Estimates for ideal, clean interfaces

{"compound": "L12 ScRh₃ (111) with a β′-TaRu (101) overlayer", "method": "ML-r2SCAN+rVV10", "work of separation (WoS) [J/m^2]": 4.6}
{"compound": "cubic LiBr (100) with an orthorhombic ZrPtGe (100) overlayer", "method": "ML-r2SCAN+rVV10", "remark": "this method failed a lab check: work of separation", "work of separation (WoS) [J/m^2]": 1}
{"compound": "C40 TaGe₂ (101̄1) with a cubic LuPd (111) overlayer", "method": "ML-r2SCAN+rVV10", "work of separation (WoS) [J/m^2]": 3}
{"compound": "fluorite-type NiSi₂ (111) with a tetragonal TaO₂ (100) overlayer", "method": "ML-r2SCAN+rVV10", "work of separation (WoS) [J/m^2]": 1}
{"compound": "rhombohedral La₄Ti₃O₁₂ (011̄2) with a cubic ZrRh₃ (111) overlayer", "method": "ML-r2SCAN+rVV10", "remark": "this method failed a lab check: work of separation", "work of separation (WoS) [J/m^2]": 2}
{"compound": "tetragonal GeO₂ (110) with a tetragonal CuGaSe₂ (101) overlayer", "method": "ML-r2SCAN+rVV10", "work of separation (WoS) [J/m^2]": 0.8}
{"compound": "Sb(0001) on Pd2Si(10−11) (Fe2P structure)", "method": "ML-r2SCAN+rVV10", "remark": "this method has passed no lab check, and failed one on pairs that react", "interfacial cleavage energy [J/m^2]": 1.2}
{"compound": "monoclinic Pt₃Si (101̄) with a Pu2C3-type Y₂C₃ (110) overlayer", "method": "ML-r2SCAN+rVV10", "work of separation (WoS) [J/m^2]": 3.1}
{"compound": "tetragonal Rb₂HgO₂ (001) with a cubic ScB₁₂ (110) overlayer", "method": "ML-r2SCAN+rVV10", "remark": "this method failed a lab check: work of separation", "work of separation (WoS) [J/m^2]": 0.7}
{"compound": "cubic RuSi (100) with a cubic BAs (100) overlayer", "method": "ML-r2SCAN+rVV10", "work of separation (WoS) [J/m^2]": 3.3}
{"compound": "tetragonal HfO₂ (101) with a tetragonal LaOF (101) overlayer", "method": "ML-r2SCAN+rVV10", "work of separation (WoS) [J/m^2]": 1.3}
{"compound": "cubic AcH₂ (110) with an antiperovskite Ti₃InN (110) overlayer", "method": "ML-r2SCAN+rVV10", "work of separation (WoS) [J/m^2]": 2.3}
{"compound": "tetragonal HfO₂ (100) with a cubic LuRh₂ (111) overlayer", "method": "ML-r2SCAN+rVV10", "remark": "this method failed a lab check: work of separation", "work of separation (WoS) [J/m^2]": 2.1}
{"compound": "tetragonal ZrO₂ (001) with a cubic LiCl (100) overlayer", "method": "ML-r2SCAN+rVV10", "work of separation (WoS) [J/m^2]": 1.1}
{"compound": "cubic CeO₂ (111) with a trigonal BaZnO₂ (101̄0) overlayer", "method": "ML-r2SCAN+rVV10", "work of separation (WoS) [J/m^2]": 1.2}
{"compound": "film of AgMg (110) on NaCl (001)", "method": "ML-r2SCAN+rVV10", "remark": "this method failed a lab check: a work of adhesion's change between two substrates", "interfacial cleavage energy [J/m^2]": 0.3}
{"compound": "cubic LiI (110) with a cubic CoSi₂ (110) overlayer", "method": "ML-r2SCAN+rVV10", "remark": "this method failed a lab check: work of separation", "work of separation (WoS) [J/m^2]": 0.5}
{"compound": "trigonal Te (101̄0) with a zircon-type ZrSiO₄ (110) overlayer", "method": "ML-r2SCAN+rVV10", "work of separation (WoS) [J/m^2]": 0.3}
{"compound": "cubic ZrO₂ (111) with a C49 ZrSi₂ (001) overlayer", "method": "ML-r2SCAN+rVV10", "remark": "this method failed a lab check: work of separation", "work of separation (WoS) [J/m^2]": 1.2}
{"compound": "cubic PbSe (110) with a perovskite LaLuO₃ (001) overlayer", "method": "ML-r2SCAN+rVV10", "work of separation (WoS) [J/m^2]": 1.1}
{"compound": "orthorhombic Ag₅SbS₄ (010) with a rhombohedral RbYS₂ (101̄4) overlayer", "method": "ML-r2SCAN+rVV10", "work of separation (WoS) [J/m^2]": 0.7}
{"compound": "tetragonal Ag₂BaGeS₄ (001) with a tetragonal MoSi₂ (001) overlayer", "method": "ML-r2SCAN+rVV10", "remark": "this method failed a lab check: work of separation", "work of separation (WoS) [J/m^2]": 1}
{"compound": "cubic LaSe (100) with a tetragonal NbTe₄ (100) overlayer", "method": "ML-r2SCAN+rVV10", "work of separation (WoS) [J/m^2]": 1.2}
{"compound": "tetragonal V₃B₂ (100) with a δ-Ni₂Si (001) overlayer", "method": "ML-r2SCAN+rVV10", "work of separation (WoS) [J/m^2]": 5.2}
{"compound": "orthorhombic V₂B₃ (010) with a cubic PtAl (100) overlayer", "method": "ML-r2SCAN+rVV10", "work of separation (WoS) [J/m^2]": 3.7}
{"compound": "film of Ag (111) on ZnGa₂O₄ (001)", "method": "ML-r2SCAN+rVV10", "remark": "this method failed a lab check: a work of adhesion's change between two substrates", "interfacial cleavage energy [J/m^2]": 1.1}
{"compound": "Fd-3m ScNi2(111) on R-3 ScCl3(0001)", "method": "ML-r2SCAN+rVV10", "remark": "this method failed a lab check: work of separation", "work of separation (WoS) [J/m^2]": 0.7}
{"compound": "monoclinic Nb₂Se (100) with a tetragonal Pd₄Se (110) overlayer", "method": "ML-r2SCAN+rVV10", "work of separation (WoS) [J/m^2]": 2.7}
{"compound": "P6/mmm MgB2(10-11) on Cmcm ZrSi2(001)", "method": "ML-r2SCAN+rVV10", "work of separation (WoS) [J/m^2]": 2.3}
{"compound": "cubic NbN (100) with a tetragonal TaAs (103) overlayer", "method": "ML-r2SCAN+rVV10", "work of separation (WoS) [J/m^2]": 1.5}
{"compound": "Li(110) on GaPO4(01−12) (berlinite structure)", "method": "ML-r2SCAN+rVV10", "remark": "this method failed a lab check: a work of adhesion's change between two substrates", "interfacial cleavage energy [J/m^2]": 2.4}
{"compound": "orthorhombic Ir₂Si (001) with a tetragonal YSi₂ (001) overlayer", "method": "ML-r2SCAN+rVV10", "work of separation (WoS) [J/m^2]": 4.1}